According to ML-HSEsol, RbNb2PSe10 in Pc has a predicted Eg (direct) of 1.88 eV.